Estimates for ideal, clean interfaces

According to surrogate r²SCAN+rVV10, Y₆WO₁₂(112̄0) covered by Sr(101̄1) (remark: this method failed a lab check: work of separation) has a work of interfacial separation of 1.23 J m⁻².

At the surrogate r²SCAN+rVV10 level, LaRh(001) covered by Er(101̄1) shows a work of interfacial separation of 2.24 J m⁻².

According to surrogate r²SCAN+rVV10, TaO₂(100) covered by Ti₂N(110) has a work of interfacial separation of 2.56 J m⁻².

According to surrogate r²SCAN+rVV10, ThGe(100) covered by PtCoO₂(011̄2) has a work of interfacial separation of 2.59 J m⁻².

At the surrogate r²SCAN+rVV10 level, AgGaSe₂(101) covered by V(100) (remark: this method failed a lab check: work of separation) shows a work of interfacial separation of 2.75 J m⁻².

According to surrogate r²SCAN+rVV10, Co(0001) in contact with PbF₂(111) (fluorite structure) (remark: this method failed a lab check: a work of adhesion's change between two substrates) has a work of separation (WoS) of 0.79 J m⁻².

At the surrogate r²SCAN+rVV10 level, Pm-3m HoMg(100) on I4/mcm Ta2B(101) shows a work of interfacial separation of 3.35 J m⁻².

At the surrogate r²SCAN+rVV10 level, P21/m Ir4Si5(001) on Fm-3m SnF3(100) (remark: this method failed a lab check: work of separation) shows a work of interfacial separation of 0.93 J m⁻².